Approximate values: calculated results with some random noise added.

Within the approximate r2SCAN+rVV10 with HSE06 band edges approximation, the valence offset (film less substrate) for Fd-3m La2Zr2O7(110) on F-43m GaN(110) takes the value -0.97 eV.
What does approximate HSE06 + spin-orbit coupling give for the hole barrier from the first layer into the second of the interface of Mg₀.₆₂₅Hg₀.₃₇₅Te with Cd₀.₇₅Zn₀.₂₅Te on a (001) Zn₀.₂₅Cd₀.₇₅Te substrate? -0.24 eV.
For N at the C position adjacent to As at the Si position in 4H-SiC, we find the approximate HSE06 binding energy (positive if they attract) (between neutral defects) to be 1.79 eV.
Entry for a vacancy on the Sc sublattice adjacent to a vacancy on the O sublattice in cubic Sc₂O₃ (Ia3̄): approximate HSE06 binding energy (positive if they attract) (between neutral defects) = 6.44 eV.
System: vacancy-mediated Ge diffusion on the Ir sublattice in fcc Ir (Fm3̄m); functional: approximate r2SCAN; vacancy formation energy: about 1.2 eV.
Approximate r2SCAN | vacancy-mediated Ge diffusion on the Pt sublattice in fcc Pt (Fm3̄m) | vacancy formation energy | 0.42 eV
If you need the energy relative to the main interface site (in place of Ge, in the interior of Ge) for N in place of Ge at the interface of GaAs on Ge(110) (1.46×10¹⁴ per cm²), approximate HSE06 gives about 0.3 eV.
Question: For Cl in an interfacial interstitial site of the Si₀.₅Ge₀.₅/Ge(001) heterostructure (0.78×10¹⁴/cm²) (remark: the alloy is an ordered stand-in), what is the segregation energy (from the interior of Ge) in approximate r2SCAN? Answer: about -0.19 eV.
